The (334) surface of Au2SnP2 (space group Cmcm) was studied in ML-DFT-r2SCAN, where its surface energy equals 0.59 J/m2.
Ba2GaScSe5 (space group Cmc21, orthorhombic) was studied in ML-DFT-HSE06, where its electronic permittivity equals 5.96.
Within ML-DFT-r2SCAN, SbAl on amorphous Al2O3 (remark: a learned potential made the glass; this method failed a lab check) is found to have an effective work function of 3.76 eV.
Within ML-HSE06 + SOC, an In0.625Ga0.375As0.875Sb0.125/ZnTe heterostructure, (001) orientation, at the in-plane lattice constant of InP (remark: this method failed a lab check) is found to have a hole barrier from the first layer into the second of 0.12 eV.
Within ML-DFT-PBEsol, Ca4CrGa3 (space group Pm) is found to have an estimated band gap of 0.00 eV.
Within ML-DFT-r2SCAN, the a-SiO2/a-HfO2 heterostructure with a ternary oxide interlayer of 75 cation% Ge and 25 cation% Eu (remark: a learned potential made the glass; this method failed a lab check; the HfO2 is largely crystalline) is found to have a threshold shift of -0.176 V.
Within ML-r2SCAN+rVV10, GeAsTe glass (atomic ratio Ge:As:Te = 39:38:23) (remark: a learned potential made the glass) is found to have a density of 5.23 g/cm³.
VPd2 on CdZnTe2(001) was studied in ML-DFT-r2SCAN, where its interface energy equals 0.61 J/m².
A neutral Y vacancy in Y2PtSn (space group P4/mmm) (Y-rich) was studied in ML-DFT-r2SCAN, where its formation energy equals 1.83 eV.
O7Sb2Sr2 (space group Imma, orthorhombic) was studied in ML-r2SCAN, quasi-harmonic to first order, where its mean linear thermal expansion at 300 K by r2SCAN equals 7.2 10⁻⁶/K.
Within ML-r2SCAN+rVV10, a neutral S vacancy in Cs2CdTiS4 (space group Fddd) (S-rich) is found to have a formation energy of 3.11 eV.
Within ML-DFT-r2SCAN, Be4Ga4InKS6Se6 (space group P1, triclinic) is found to have an electronic permittivity by r2SCAN of 5.54.
Within ML-DFT-r2SCAN, Nb and V on each other's sites in SrNb2V2O11 (space group R-3m) (charge: 0) is found to have an energy to exchange two nearby atoms of 1.64 eV.
the MoS2 monolayer–amorphous Si0.9Hf0.1O2 interface was studied in ML-r2SCAN with hybrid band edges (remark: a learned potential made the glass; this method failed a lab check), where its electron barrier equals 3.13 eV.
NiSSc2 (space group Cmcm, orthorhombic) was studied in ML-DFT-r2SCAN, where its bulk modulus equals 104 GPa.
Within ML-DFT-r2SCAN, SbTeCl (space group Pnma) is found to have an electronic permittivity by r2SCAN of 9.7.